Estimates, from a fitted model

For each compound: ML-estimated refractive index; ML-estimated melting point [kelvin]; ML-estimated volume per atom [Å³]
Ca$_3$Mn$_2$WO$_9$ is 2.23 1903 11.6
Y3Al5Te0.04O11.96 (Ia-3d) is 1.83 2218 10.8
Li2PdCl4 is 1.79 685 21
K$_2$SiCl$_{0.1}$F$_{5.9}$ is 1.34 768 14.9
Si$_{0.95}$Ge$_{0.05}$O$_2$ is 1.56 1428 12.9
LiY$_{0.995}$Ho$_{0.005}$H$_4$ is 2.30 1038 9.5
PbHo6Te10 is 3.66 1626 32
LiNi$_4$(TeN$_2$)$_3$ is 3.37 1050 14.3